Machine-learning estimates, not calculations

orthorhombic SrHfO3(001) covered by cubic ZrN(100) by ML-estimated r2SCAN+rVV10 (remark: this method failed a lab check: work of separation) → work per unit area to separate the interface into two free surfaces 1.81 J/m^2
P63/mmc PtSb(10-10) on Fd-3m Si(100) by ML-estimated r2SCAN+rVV10 (remark: this method failed a lab check: work of separation) → work per unit area to separate the interface into two free surfaces 1.75 J/m^2
R-3m Sb2Te3(0001) on F-43m BAs(111)B by ML-estimated r2SCAN+rVV10 → work per unit area to separate the interface into two free surfaces 0.32 J/m^2
V(110) on Ti-terminated Ti2GaC(0001) by ML-estimated r2SCAN+rVV10 (remark: this method has passed no lab check, and failed one on pairs that react) → reversible work per unit area to separate the interface into two free surfaces 4.7 J/m^2